Crystal	Symmetry	System	Functional	Remark	Result
ScPdGa5	P4/mmm	-	ML-r²SCAN+rVV10	-	E_form -0.5 eV atom⁻¹
amorphous Cu37Ge35W21In7 oxide	-	-	ML-r²SCAN+rVV10	a learned potential made the glass	Young's modulus 54 GPa
RbBr(110)/Mg2Si(110) heterointerface	-	-	ML-r²SCAN+rVV10 with HSE06 band edges	-	valence-band offset (RbBr minus Mg2Si) -4.5 eV
orthorhombic lanthanum orthotellurate	P212121, orthorhombic	-	ML-r²SCAN0	-	E_form -2.8 eV atom⁻¹
Y5Ge3N	P4/ncc	(112) surface	ML-PBEsol	-	E_vac − EF 2.5 eV
interface of ZnxCd1−xS (x = 0.6875) with Al0.125Ga0.875As0.9375P0.0625, strained to InAs (110)	-	-	ML-HSE06 + spin-orbit coupling	this method failed a lab check	valence-band offset (Zn0.6875Cd0.3125S minus Al0.125Ga0.875As0.9375P0.0625) -1.2 eV
orthorhombic Ti4AlN2 (titanium aluminum nitride)	Cmcm, orthorhombic	(1 3 0) surface plane	ML-r2SCAN	-	r²SCAN adsorption energy of H -1.2 eV
tetragonal CuAlSnS4 (copper aluminum tin sulfide)	I-4, tetragonal	Sn vacancy defect, defect formation energy minimized over growth conditions	ML-r²SCAN+rVV10 with HSE06 band edges	further charges may be stable	energy of defect formation with the Fermi level at the gap centre 2.4 eV
monoclinic yttrium niobate	C2/c, monoclinic	-	ML-HSEsol	without LO-TO splitting	ω_max(Γ) 822 cm⁻¹
cubic Ga-Mg compound GaMg	Pm-3m, cubic	-	ML-r²SCAN, quasi-harmonic to first order	-	average linear CTE at room temperature (r2SCAN) 27 ppm/K
Al2Ga4Te3S6	I41md	-	ML-r²SCAN+rVV10	-	E_form -0.8 eV atom⁻¹
TiN(001)/Si3N4(0001) (β-silicon nitride structure) interface	-	-	ML-r²SCAN+rVV10 with HSE06 band edges	-	electron injection barrier 3.4 eV
Ba6H8Cl2O4Pb2	P21/c	(010) surface, from the bulk band edges	ML-HSE06	-	VBM depth below vacuum 3.9 eV
interface of GaAs with GaAs1−xPx (x = 0.75), strained to GaP (001)	-	-	ML-HSE06 + spin-orbit coupling	this method failed a lab check	valence-band offset (GaAs minus GaAs0.25P0.75) 0.5 eV
amorphous As29Ca17Si18Se36	-	-	ML-r²SCAN with HSE06's shift	a learned potential made the glass; this method failed a lab check	predicted Tauc bandgap Eg 2.0 eV
tetragonal UAu2Si2 (uranium gold silicide)	P4/nmm, tetragonal	-	ML-r2SCAN	-	predicted energy gap 0.0 eV
In0.25Al0.75Sb/GaSb on InAs(001)	-	-	ML-HSE06 + spin-orbit coupling	this method failed a lab check	valence-band offset (In0.25Al0.75Sb minus GaSb) -0.2 eV
orthorhombic GdLa4S6 (gadolinium lanthanum sulfide)	Cmcm, orthorhombic	-	ML-HSE06	-	predicted energy gap 0.0 eV
tetragonal Ta-Rh-Ga compound Ta2Rh9Ga	P4/mmm, tetragonal	-	ML-r2SCAN	-	free-carrier plasma frequency 4.8 eV
Sc8TcSi7O28	Cm	Si and Tc on each other's sites, charge: 0	ML-r2SCAN	-	formation energy of a close antisite pair 2.1 eV
orthorhombic YMgNb2N5 (yttrium magnesium niobium nitride)	Cmcm, orthorhombic	-	ML-HSE06	-	E_form -1.2 eV atom⁻¹
tetragonal Mg5Cd2NiO8 (magnesium cadmium nickel oxide)	P4/mmm, tetragonal	Cd vacancy diffusion, ion charge: 2, path: the easiest	ML-r²SCAN+U on a learned potential's paths	-	migration energy 1.2 eV
(0001)-oriented trigonal Ti8C3P2N3 surface	P-3m1, trigonal	-	ML-r2SCAN	-	E_vac − EF 5.8 eV
orthorhombic NiVO4 (nickel vanadium oxide)	Pnna, orthorhombic	(0 1 1) surface plane	ML-r2SCAN	-	E_vac − EF 7.0 eV